# Properties predicted by machine learning for known or invented materials (not simulated directly)

A neutral Ba vacancy in Ba5Rh2Au in I4/mcm (Ba-rich) was studied in ML-r²SCAN, where its formation energy equals 1.1 eV.
Within ML-r²SCAN, the point defect V_O^{×} in triclinic SnI4O12 in P-1 (O-rich limit) is found to have a formation energy of 1.4 eV.
The point defect V_Sr^{×} in orthorhombic Ta2SrZnO7 in Immm (Sr-rich limit) was studied in ML-r²SCAN, where its formation energy equals 9.7 eV.
Within ML-r²SCAN, the point defect V_O^{×} in cubic Ag3NO4 in P-43n (O-rich limit) is found to have a formation energy of 1.0 eV.
The point defect V_C^{×} in hexagonal Re2Ta3C4 in P63/mmc (C-rich limit) was studied in ML-r²SCAN, where its formation energy equals 1.1 eV.
Within ML-r²SCAN, a neutral Cu vacancy in Bi3Cu2Rh7 in R-3m (Cu-rich) is found to have a formation energy of 0.6 eV.
A neutral O vacancy in CdGe4O9 in P321 (O-rich) was studied in ML-r²SCAN, where its formation energy equals 3.4 eV.
Within ML-r²SCAN, a neutral Y vacancy in LaY3Co8 in R3m (Y-rich) is found to have a formation energy of 1.3 eV.
Within ML-r2SCAN+U, the point defect V_O^{×} in beta-MnNa2P2O7 (O-rich limit) is found to have a formation energy of 4.5 eV.
The point defect V_Cr^{×} in monoclinic Cr2Y5 in C2/c (Cr-rich limit) was studied in ML-r²SCAN, where its formation energy equals 0.8 eV.
The point defect V_K^{×} in tetragonal Ag2KSbS4 in I-42m (K-rich limit) was studied in ML-r2SCAN+rVV10, where its formation energy equals 3.2 eV.
The point defect V_Fe^{×} in hexagonal FeY3Si5 in P-62m (Fe-rich limit) was studied in ML-r²SCAN, where its formation energy equals 0.9 eV.